ML-G0W0 with spin-orbit coupling gives the barium praseodymium protactinium oxide Ba$_{2}$PrPaO$_{6}$ (space group #164) (remark: 4f levels left out) a predicted bandgap energy of 5.55 eV. ML-PBEsol predicts that the strontium nitride Sr$_{8}$N$_{7}$ (space group #225) has a resistivity ρ at 300 K of 169 micro-ohm cm. ML-r2SCAN predicts that La2TiNbN5 (space group Cmc21) has an effective mass of a hole (m*$_{h}$) of 1.04 mₑ. ML-r²SCAN+rVV10 predicts that Mn5AuGe2 (space group P4/nmm) has an E$_{f}$ of -0.17 eV atom⁻¹. ML-r²SCAN+rVV10 predicts that monolayer MoSSe (S side down) on Tl(10-10) has an unrelaxed work of adhesion of 0.47 J m⁻². ML-r²SCAN+D3 predicts that arsenic-antimony-selenium glass (7 at.% As, 31 at.% Sb and 62 at.% Se) (remark: a learned potential made the glass) has a formation energy of -0.14 eV atom⁻¹. ML-r²SCAN+rVV10 gives a ThP(100)/t-ZrO$_{2}$(001) stack, lattice match 2 (remark: this method failed a lab check) a W$_{sep}$ of 1.31 J m⁻². ML-r2SCAN gives one bismuth and one zirconium atom with their lattice sites swapped in Zr$_{4}$C$_{2}$BiP (space group #187) (charge: 0) an E$_{f}$ (close antisite pair) of 4.82 eV. ML-r2SCAN gives Ca$_{2}$YBe$_{2}$Ni$_{4}$Pt$_{3}$ (space group #10) a G of 57 GPa. ML-HSE06 gives Ac$_{2}$Sm$_{2}$TiZn$_{2}$PtO$_{12}$ (space group #146) (remark: 4f levels left out) a predicted bandgap energy of 3.72 eV. ML-r2SCAN gives a neutral O-site vacancy ($\mathrm{V_{O}}$) in Ca$_{2}$PtTiAs$_{2}$O$_{10}$ (space group #44) (O-rich regime) an E$_{f}$ of 1.81 eV. ML-r²SCAN+U predicts that Sr2YFeO5 (space group Cmc21) (at 300 K) has a lattice thermal conductivity κ$_{l}$ in the absence of isotopic disorder of 3.8 W/m·K. ML-HSE06 + spin-orbit coupling gives the Al$_{0.75}$Ga$_{0.25}$N/In$_{0.0625}$Al$_{0.9375}$N heterojunction, pseudomorphic on AlN(0001) (remark: this method failed a lab check) a barrier height for holes going from Al$_{0.75}$Ga$_{0.25}$N to In$_{0.0625}$Al$_{0.9375}$N of 0.00 eV. ML-RPBE predicts that the intermetallic MgPt$_{2}$Al (111) surface (space group #123) has an E$_{ads}$(H) from RPBE of -0.28 eV. ML-r²SCAN+rVV10 gives the H$_{4}$C$_{3}$ (11-2) surface (space group #6) an ionisation energy of 5.75 eV. ML-r2SCAN predicts that intermetallic Ir$_{6}$Zn$_{5}$Sn (space group #65) has a ħω_p of 6.63 eV. ML-HSE06 + spin-orbit coupling predicts that the In$_{0.0625}$Al$_{0.0625}$Ga$_{0.875}$P/GaAs$_{0.5625}$Sb$_{0.4375}$ heterojunction, pseudomorphic on GaAs(001) (remark: this method failed a lab check) has a barrier height for holes going from In$_{0.0625}$Al$_{0.0625}$Ga$_{0.875}$P to GaAs$_{0.5625}$Sb$_{0.4375}$ of -0.93 eV. ML-r2SCAN gives a (110)-oriented surface of TaO(AsO$_{4}$) (space group #33) a surface energy γ of 1.01 J m⁻². ML-r2SCAN gives intermetallic Ca$_{10}$Al$_{3}$Ga$_{2}$Cu$_{4}$ (space group #160) a ħω_p of 2.22 eV. ML-r²SCAN+rVV10 predicts that an Ac(110)/Sb$_{2}$S$_{3}$(100) stack (remark: this method failed a lab check) has a W$_{sep}$ of 2.85 J m⁻². ML-r2SCAN gives a (110)-oriented surface of vanadium ruthenium arsenide VRuAs (space group #216) (from the bulk band edges) an ionisation energy of 4.37 eV. ML-r²SCAN+D3 predicts that silicon-arsenic-antimony-sulfur glass (13 at.% Si, 11 at.% As, 44 at.% Sb and 32 at.% S) (remark: a learned potential made the glass) has a formation energy of -0.19 eV atom⁻¹. ML-r²SCAN+rVV10 predicts that Pnma Nb2C(201) on Fm-3m CaO(100), fit 2 (remark: this method failed a lab check) has a W$_{sep}$ of 1.28 J m⁻². ML-r2SCAN gives crystalline IrNb on a-SiO$_{2}$ (remark: a learned potential made the glass) an unrelaxed W$_{sep}$ of 2.35 J m⁻².